Predictions of a model fitted to DFT for possibly hypothetical materials (not simulated directly)

compound  symmetry  functional  result
NaCl  Pa-3, No. 205  ML-r²SCAN  compression modulus 27 GPa
Au2RhIr5  Amm2  ML-r²SCAN  modulus of elasticity in shear 100 GPa